Approximate values from a learned model for materials that may not exist:

ML-r2SCAN run on Nb2FeNi3 [P63/mmc] finished: lowest bulk plasmon energy = 14 eV
ML-r2SCAN run on Ag8Ga2Sn [Imm2] finished: lowest bulk plasmon energy = 9 eV
ML-r2SCAN run on Sr2MgLa [P4mm] finished: lowest bulk plasmon energy = 9 eV
ML-r2SCAN run on CaLa2Ni9 [R3m] finished: lowest bulk plasmon energy = 11 eV
ML-r2SCAN run on Y6Hf9Si9Ru12Pt4 [Pmmm] finished: lowest bulk plasmon energy = 18 eV
ML-r2SCAN run on Ca16Ni6Ge3Sb3 [P4mm] finished: lowest bulk plasmon energy = 12 eV
ML-r2SCAN run on HfAu2GaSi [P4/nmm] finished: lowest bulk plasmon energy = 15 eV
ML-r2SCAN run on Ba2Rh3P3 [Pmmn] finished: lowest bulk plasmon energy = 13 eV